{"formula": "ErAgN2O6", "sg": "Pnma", "xc": "ML-r²SCAN+U and HSE06", "static dielectric constant": 8.7}
{"formula": "KSrH3(110) surface", "sg": "Pm-3m", "xc": "ML-r²SCAN", "surface energy [J/m²]": 0.39}
{"formula": "K(110) on LiYF4(112) (scheelite structure)", "xc": "ML-r²SCAN+rVV10", "remark": "this method failed a lab check", "work of separation [J/m²]": 0.25}
{"formula": "Ba0.5Pb0.5ZrO3/CaSnO3 interface (substrate: NaNbO3(001))", "xc": "an ML model of a dielectric-dependent hybrid + SOC", "remark": "this method failed a lab check", "hole barrier from the first layer into the second [eV]": 1.54}
{"formula": "PtAu2MoO6", "sg": "Cmc21", "xc": "ML-r²SCAN", "predicted band gap [eV]": 0.46}
{"formula": "C6H11O5P", "sg": "P1", "xc": "ML-r²SCAN+rVV10", "mean electron effective mass [electron masses]": 4.0}
{"formula": "Y6Ta4Nb2Cu9", "sg": "R-3m", "xc": "ML-r²SCAN", "predicted band gap [eV]": 0.00}
{"formula": "Cu5InF4", "sg": "P21/c", "xc": "ML-r²SCAN+rVV10", "formation energy [eV per atom]": -1.22}
{"formula": "SrTi5O11(100) surface", "sg": "Pnma", "case": "from the bulk band edges", "xc": "ML-HSE06", "ionization potential [eV]": 7.53}
{"formula": "MnSb2S6", "sg": "P-4", "case": "(001) surface", "xc": "ML-r²SCAN", "ionization potential [eV]": 6.09}
{"formula": "amorphous In85Bi15 oxide", "xc": "ML-r²SCAN+rVV10", "remark": "a learned potential made the glass", "density [g/cm³]": 7.18}
{"formula": "ZnF2", "sg": "P42/mnm", "case": "S on F's site", "xc": "ML-DD-RSH-CAM", "remark": "further charges may be stable", "transition level above valence band (+1/0) [eV]": 4.20}
{"formula": "Cu3HgTeI3", "sg": "R3m", "case": "Be in an interstitial position", "xc": "an ML model of the study of a defect (r²SCAN, against HSE06's band edges)", "remark": "further charges may be stable", "defect's formation energy in mid-gap, under the growth that favours it [eV]": 2.32}
{"formula": "amorphous Si82Ta15Al3 oxynitride with 34% N", "xc": "an ML model of a learned potential", "density [g/cm³]": 3.48}
{"formula": "Li8Al4TaTe8(0001) surface", "sg": "P63/mmc", "xc": "ML-RPBE", "adsorption energy of C by RPBE [eV]": 3.51}
{"formula": "SnCd7O8", "sg": "P63/m", "xc": "ML-r²SCAN", "electronic permittivity by r2SCAN": 6.41}
{"formula": "K2CdGeO4", "sg": "Pca21", "xc": "ML-HSE06", "predicted band gap [eV]": 3.98}
{"formula": "K4P4PdPtO14", "sg": "C2/c", "xc": "ML-r²SCAN", "electronic permittivity": 2.72}
{"formula": "InAlSb2", "sg": "R3m", "case": "Sb on In's site", "xc": "ML-DD-RSH-CAM", "remark": "further charges may be stable", "transition level above valence band (+1/0) [eV]": 0.79}
{"formula": "glassy As–Sb–Se (43 at.% As, 25 at.% Sb and 32 at.% Se)", "xc": "an ML model of a learned potential", "density [g/cm³]": 4.99}
{"formula": "Hf3TaCu4(3-1-21) surface", "sg": "R3", "xc": "ML-r²SCAN", "surface energy [J/m²]": 2.08}
{"formula": "Sr2Pt16Mg", "sg": "R3m", "case": "(0001) surface", "xc": "ML-r²SCAN", "surface energy [J/m²]": 1.46}
{"formula": "Ca2Ta5GaPbO17", "sg": "C2/m", "xc": "ML-r²SCAN+D4", "static dielectric constant": 53.0}
{"formula": "BaNa3Nb5O15", "sg": "C2/c", "case": "neutral O vacancy, O-rich", "xc": "ML-r²SCAN", "formation energy [eV]": 5.09}
{"formula": "In0.375Al0.4375Ga0.1875As0.4375Sb0.5625/Al0.0625Ga0.9375As0.375Sb0.625 on GaSb(001)", "xc": "ML-HSE06 + SOC", "remark": "this method failed a lab check", "electron barrier from the first layer into the second [eV]": -0.27}
{"formula": "BeSnSiO5", "sg": "P21/m", "xc": "ML-r²SCAN", "static dielectric constant": 7.8}
{"formula": "Rb2Ca3Au18", "sg": "R-3m", "xc": "ML-r²SCAN+rVV10", "shear modulus [GPa]": 21.4}
{"formula": "Ca16TiS3O24", "sg": "Pmmn", "xc": "ML-r²SCAN", "electronic permittivity": 3.37}
{"formula": "Pt3Sn(111) on K-ended KMgF3(001) (cubic perovskite structure)", "xc": "ML-r²SCAN+rVV10", "remark": "this method failed a lab check", "work of separation [J/m²]": 0.39}
{"formula": "NiSi(21-1) surface", "sg": "P21/c", "xc": "ML-r²SCAN", "work function [eV]": 4.82}
{"formula": "Mg2SiO4(101) [Pnma]/ScAlN2(110) [Pmc21] [wurtzite (10-10)] heterointerface", "xc": "ML-r²SCAN+rVV10 with HSE06 band edges", "valence offset (film less substrate) [eV]": -2.07}
{"formula": "Mn4MgGa3O12", "sg": "Cm", "case": "neutral O vacancy, oxygen chemical potential at its upper limit", "xc": "ML-r²SCAN", "formation energy [eV]": 3.23}